Machine-learning estimates, not calculations

Task: estimate the ML-estimated r²SCAN+rVV10 result for P4/mmm CoPt(100) on Pm-3n Nb₃Te(111).
Answer: interface separation energy 4.87 J/m^2

Q: What does ML-estimated r²SCAN+rVV10 give for P6₃/mmc Tc(10-10) on Pm-3m ThTe(110)?
A: The interface separation energy is 2.91 J/m^2.